Surrogate-model predictions

With ML-estimated r²SCAN+rVV10, we obtain for Pnma Ca2Ge(100) grown on P-3m1 CaMg2As2(0001) a separation work of 0.9 J m-2.

With ML-estimated r²SCAN+rVV10, we obtain for P-62m CaP(10-10) grown on P4/nmm ThOS(001) a separation work of 0.9 J m-2.

Calculations on Cmc21 Si2N2O(010) grown on I-42d SiO2(101) with ML-estimated r²SCAN+rVV10 yield a separation work of 3.4 J m-2.

With ML-estimated r²SCAN+rVV10, we obtain for the Ta(110)/wurtzite-structured AlN(10−10) interface (remark: this method failed its lab check) an ideal work of separation (W_sep) of 3.2 J m-2.

Calculations on P4/nmm TaMoN(001) grown on P4/mmm NbRu(111) with ML-estimated r²SCAN+rVV10 yield a separation work of 2.8 J m-2.

With ML-estimated r²SCAN+rVV10, we obtain for I4/mmm Rb2HgO2(101) grown on I4/mmm La2O2Te(102) a separation work of 0.8 J m-2.

Calculations on R-3m BaTiF6(10-10) grown on Fm-3m Cs2ZrCl6(100) with ML-estimated r²SCAN+rVV10 yield a separation work of 0.3 J m-2.

Calculations on Pm-3m VIr3(111) grown on P-3m1 La2O2Se(0001) with ML-estimated r²SCAN+rVV10 (remark: this method failed a lab check: work of separation) yield a separation work of 1.6 J m-2.

Calculations on Fm-3m Ac(111) grown on Pm-3m Ca3SnO(110) with ML-estimated r²SCAN+rVV10 (remark: this method failed a lab check: work of separation) yield a separation work of 1 J m-2.

With ML-estimated r²SCAN+rVV10, we obtain for Fm-3m KCl(100) grown on P63/mmc K3Bi(0001) a separation work of 0.2 J m-2.

With ML-estimated r²SCAN+rVV10, we obtain for Pm-3m YbIn(111) grown on Cmcm ScSi(010) a separation work of 1.8 J m-2.

Calculations on Fm-3m Au(100) grown on R3m GeTe(11-20) with ML-estimated r²SCAN+rVV10 (remark: this method failed a lab check: work of separation) yield a separation work of 1.4 J m-2.

With ML-estimated r²SCAN+rVV10, we obtain for I4/mmm TiAl3(001) grown on Cmc21 Rb2Se3(010) (remark: this method failed a lab check: work of separation) a separation work of 1.5 J m-2.

Calculations on I4/mmm In(110) grown on P-4m2 InGaAs2(112) [zincblende (110)] with ML-estimated r²SCAN+rVV10 (remark: this method failed a lab check: work of separation) yield a separation work of 0.8 J m-2.

With ML-estimated r²SCAN+rVV10, we obtain for Pm-3m NbO(100) grown on Fddd TiSi2(010) a separation work of 3.2 J m-2.

Calculations on Fd-3m SrPd2(111) on P63/mmc Er(0001) with ML-estimated r²SCAN+rVV10 yield a separation work of 2.5 J m-2.

Calculations on I-4 Ni3P(110) on F-43m AlSb(110) with ML-estimated r²SCAN+rVV10 (remark: this method failed a lab check: work of separation) yield a separation work of 1.7 J m-2.

Calculations on F-43m ZnTe(111)B grown on P-3m1 CaMg2Bi2(0001) with ML-estimated r²SCAN+rVV10 yield a separation work of 0.9 J m-2.

With ML-estimated r²SCAN+rVV10, we obtain for P42/mnm MoO2(100) grown on Fm-3m Pd(111) a separation work of 1.7 J m-2.

Calculations on Fd-3m YRh2(100) grown on Fm-3m BaSe(100) with ML-estimated r²SCAN+rVV10 (remark: this method failed a lab check: work of separation) yield a separation work of 1.2 J m-2.

Calculations on P21/m ZrTe3(001) grown on Pm-3m SrTl(111) with ML-estimated r²SCAN+rVV10 yield a separation work of 1.1 J m-2.

With ML-estimated r²SCAN+rVV10, we obtain for the Be(0001)/rock salt-structured CaO(110) interface (remark: this method failed a lab check: a work of adhesion's change between two substrates) an ideal work of separation (W_sep) of 1.8 J m-2.

Calculations on Fdd2 Ag2O3(010) grown on Fm-3m Cs2TeCl6(110) with ML-estimated r²SCAN+rVV10 yield a separation work of 0.6 J m-2.

With ML-estimated r²SCAN+rVV10, we obtain for Pm-3m TmAu(111) on Fm-3m CoSi2(111) a separation work of 2.9 J m-2.